Surrogate-model predictions

[ML-r2SCAN+rVV10] Fm-3m Al(110) on Fm-3m KI(110) (remark: this method failed a lab check: work of separation): work of separation = 0.32 J/m²
[ML-r2SCAN+rVV10] cubic CoSi2 (111) grown on cubic Cs2GeF6 (111) (remark: this method failed a lab check: work of separation): work of separation = 0.39 J/m²